Estimates, from a fitted model

Columns: ML-estimated bulk modulus [GPa]; ML-estimated average volume per atom [Å³]; ML-estimated Debye temperature [K]; ML-estimated modulus of rigidity [gigapascals]; ML-estimated total thermal conductivity [W/(m K)]
Nd2Ti2SO10, 117, 12.8, 436, 49, 2.07
Ge0.04Si0.96 (Fd-3m), 94, 20, 603, 62, 52
Sb2Sr0.2Pb0.8O6 (P-31m, no. 162), 95, 14.4, 343, 45, 4.00
YHS, 92, 15.5, 446, 62, 5.4
RbHgCl2, 16.7, 31, 119, 6.1, 0.60
Ce2NdO8, 134, 13.8, 393, 58, 3.81
Na0.8K0.2FeO2, 76, 13.8, 427, 31, 4.41
Co5Ni, 187, 11.0, 455, 80, 120
TaHfPbC, 160, 16.9, 237, 64, 21.9
SiNi4N4 (P63mc), 207, 9.8, 561, 90, 17.4
Ta2NPtSn2, 181, 17.4, 250, 64, 8.4
Ag2NiSnO4, 119, 12.8, 275, 33, 2.89
Fe1.3Mg0.7SiO4, 141, 10.4, 595, 65, 3.15
Mo2B9O22, 29.7, 12.7, 421, 24, 4.64
Hg0.88Mn0.12Se, 49.9, 27, 138, 14, 0.68
Ta4O5, 254, 11.7, 422, 120, 5.7